| Compound | Symmetry | Method | Interband ε2 at 0.75 eV |
|---|---|---|---|
| Er4HfZn5 | P4/mmm | ML-r2SCAN meta-GGA | 17 |